# Surrogate-model predictions for materials that may not exist

Calculations on a neutral missing Ca atom (VCa) in trigonal HgCa2NiO4 (P3m1) (Ca-rich) with ML-DFT-r2SCAN yield a defect formation energy of 7.98 eV.
With ML-DFT-r2SCAN, we obtain for a neutral missing O atom (VO) in hexagonal BaMnO3 (P-6m2) (O-rich) a defect formation energy of 3.21 eV.